The ML-estimated Young modulus of PdNi8 intermetallic is 198 GPa at ambient temperature.
// V2SbN [No. 194]: ML-estimated Young's modulus is 150 GPa